Approximate values from a learned model (not calculations).

| Compound | Space group | System | Method | Remark | Result |
|---|---|---|---|---|---|
| two-layer SnP₂S₆ slab | - | - | ML-r²SCAN+rVV10 | this method failed a lab check | work of separation 0.245 J/m² |
| Y₄SiTe₃ | I4/mmm | - | ML-r²SCAN | - | resistivity at 300 K 30.7 μΩ cm |
| glassy Al₀.₃₆Ti₀.₃₅Si₀.₂₄Ta₀.₀₅ | - | - | ML-r²SCAN | a learned potential made the glass | formation energy -0.34 eV/atom |
| junction between Zn₀.₁₈₇₅Cd₀.₈₁₂₅S₀.₉₃₇₅Se₀.₀₆₂₅ and InAlAs (75% In), (001) orientation, at the in-plane lattice constant of InP | - | - | ML-HSE06+SOC | this method failed a lab check | electron barrier from the first layer into the second 0.03 eV |
| AlInAg₂Se₄ | I4̄ | - | ML-r²SCAN | - | mean lattice thermal conductivity with one isotope of each element at 300 K by the Boltzmann equation in r2SCAN 0.63 W/(m K) |
| MgS | P63/mmc | N on S's site | an ML model of the study of a defect (r²SCAN, against HSE06's band edges) | further charges may be stable | defect's formation energy in mid-gap, under the growth that favours it 1.37 eV |
| Na (110) on top of VSi₂ (0001) | - | - | ML-r²SCAN+rVV10 | this method failed a lab check | work of separation 1.08 J/m² |
| Cr (110)/antimonene monolayer | - | - | ML-r²SCAN+rVV10 | - | unrelaxed work of separation 1.81 J/m² |
| Pt (110)/BiOI monolayer | - | - | ML-r²SCAN+rVV10 with HSE06 band edges | this method failed a lab check | electron barrier -0.31 eV |
| Sr2TaN3 | C2/c | W on Ta's site | ML-HSE06 | further charges may be stable | transition level above valence band (+1/0) 2.70 eV |
| La4Ir6O19 | I23 | (110) surface | an ML model of the study of adsorption in HSE06+D4 (starting from r²SCAN's structures) | - | adsorption energy of CO by HSE06+D4 -2.22 eV |
| Al₂ZnSiN₄ | Pmc2₁ | - | ML-r²SCAN+rVV10 | - | bulk modulus 216 GPa |
| CaLaAlO4 | P212121 | F on O's site, in the growth that favours it most | ML-r²SCAN with HSE06 band edges | further charges may be stable | formation energy with Fermi level in mid gap -0.56 eV |
| KYSO₃Cl₂ | P2₁/c | - | ML-r²SCAN+rVV10 | - | hole mass 11.9 m_e |
| PbFeVO₅H | Pnma | - | ML-r²SCAN+U | - | estimated band gap 1.96 eV |
| BaW on top of amorphous ZrO₂ | - | - | ML-r²SCAN | a learned potential made the glass | unrelaxed work of separation 2.58 J/m² |